Crystal, Space group, Case, Theory, Remark, Result
chalcopyrite CuAlTe₂(001) covered by MAX-phase Ti₂GaN(0001), -, -, ML-r2SCAN+rVV10, this method failed a lab check, work of separation 2.68 J/m²
I41md TaP(001) on R-3m Bi2Se3(0001), -, -, ML-r2SCAN+rVV10 with HSE06 band edges, this method failed a lab check, electron barrier -0.58 eV
cubic MgRh₂O₄(100) with a TiSi₂(010) [Cmcm] overlayer, -, -, ML-r2SCAN+rVV10 with HSE06 band edges, this method failed a lab check, electron barrier 1.68 eV
β-Ga₂O₃(001) with an YPt₂ overlayer, -, -, ML-r2SCAN with HSE06 band edges, this method failed a lab check, electron barrier 0.11 eV
Ac₃I₂O₁₀, #139, "neutral O vacancy, oxygen chemical potential at its upper limit", ML-r2SCAN meta-GGA, -, formation energy 1.07 eV
RhTaO₄, #35, -, ML-r2SCAN+U, -, bulk modulus 242 GPa
Pd(001) on TaN(10−10) (tungsten carbide structure), -, -, ML-r2SCAN+rVV10, this method failed a lab check, work of separation 2.65 J/m²
La3Ga5SiO14, P3, -, ML-DD-RSH-CAM with spin-orbit coupling, -, predicted band gap 7.06 eV
amorphous Al₂O₃-Y₂O₃-HfO₂-La₂O₃ (molar ratio 24.4:23.6:42.5:9.4), -, -, ML-r2SCAN with HSE06's shift, a learned potential made the glass; this method failed a lab check, predicted Tauc gap 5.68 eV
Na₆CuIn₇Se₁₄, #146, Na vacancy, ML-HSE06 hybrid DFT, further charges may be stable, transition level above valence band (0/-1) 0.28 eV
single-layer HfSe₂/Zr(0001), -, -, ML-r2SCAN+rVV10 with HSE06 band edges, this method failed a lab check, electron barrier 0.23 eV
CsInGeO₄, #173, -, ML-r2SCAN meta-GGA, -, hole mass 7.8 m_e